Rough figures, taken from calculations and perturbed at random.

Based on approximate HSE06, the binding energy of the complex for neutral pair from neutral constituents (positive means attraction) for Ge on In's site next to interstitial F in bixbyite In2O3 (Ia-3) (remark: Ge_In–F_i can rearrange into a lower defect; F_i can rearrange into a lower defect) is estimated at 2.22 eV.
The approximate HSE06 number for the binding energy of the complex for neutral pair from neutral constituents (positive means attraction) of substitutional fluorine on the carbon site adjacent to oxygen at an interstitial site in 4H-SiC is about 5.82 eV.
The approximate HSE06 number for the binding energy of the complex for neutral pair from neutral constituents (positive means attraction) of Al on Zr's site next to Y on Hf's site in HfZrO4 (Pc, an ordered alloy) is about 1.26 eV.
For largely disordered Pb3Zr on amorphous HfO2 with 7 O/nm² between them (remark: a learned potential made the glass), approximate r2SCAN gives the unrelaxed work of separation as about 3.9 J/m^2.
Note on Sn for Si in plane 5 (site 1, with 3 Ge and 1 Si as neighbours) at a contact of amorphous Ti0.50(Si,Ge)0.50 on Si0.5Ge0.5, sample 13: dopant segregation energy referenced to the bulk with approximate HSE06 + spin-orbit coupling is about 0.2 eV.
The entry for substitutional Se on Ge or Si sites at the Si0.75Ge0.25/Si(110) interface (1.19×10¹⁴ per cm²) (remark: the alloy is an ordered stand-in) records the approximate r2SCAN E_seg (from bulk Si) as about -0.04 eV.
The approximate r2SCAN+rVV10 data give the unrelaxed work of separation W_sep for the Ta2Se/monolayer ZrSe3 contact as 0.64 J/m^2.
In the approximate r2SCAN+rVV10 with HSE06 band edges description of CeO2(111) with an In(101) overlayer (remark: this method failed a lab check: a barrier's change between two metals on one substrate), the n-type Schottky barrier height is 0.80 eV.
For C for Ge in the film (site 1, with 3 Ge and 1 Si as neighbours) at a contact of amorphous Ti0.50(Si,Ge)0.50 on Si0.5Ge0.5, sample 17, we find the approximate HSE06 + spin-orbit coupling shift in the Schottky barrier for electrons to be about -0.09 eV.
Note on P migration by the interstitial mechanism in LaAlO3 (R-3c, rhombohedral, charge -1) (remark: r2SCAN's barrier changed by -0.32 eV from the smaller supercell to the larger, so it may not be converged in the cell's size): ΔEm for 3D migration with approximate r2SCAN is about 0.60 eV.
The approximate r2SCAN interfacial segregation energy relative to bulk Si0.5Ge0.5 for Br as an interstitial at the interface of Si0.5Ge0.5 on Ge(001) (1.55×10¹⁴ per cm²) (remark: the alloy is an ordered stand-in) is about -0.02 eV.
Approximate r2SCAN binding energy of the complex for Sc_{Al}^{0} + Va_{N}^{0} -> (Sc_{Al}–Va_{N})^{0} (positive means attraction) for substitutional scandium on the aluminum site adjacent to a vacant nitrogen site in wurtzite AlN: about 1.0 eV.
The value we adopt for the approximate r2SCAN relative energy of an interstitial in the bulk of AlN (main interface site as zero) of H_i at the AlN/GaN(0001) heterointerface (2.85×10¹⁴ per cm²) is 0.02 eV.
With exchange and correlation described by approximate PBE0, the charge-state transition level (3−/2−) referenced to the VBM for substitutional arsenic on the germanium site adjacent to a vacant germanium site in rutile GeO2 (#136) (remark: As_Ge–v_Ge can rearrange into a lower defect) is about 2.4 eV.
This section concerns Ta migration by the vacancy mechanism in Au (Fm-3m, fcc, on Au's site, paired with a vacancy of Au), whose monovacancy formation energy in approximate r2SCAN is 0.3 eV.
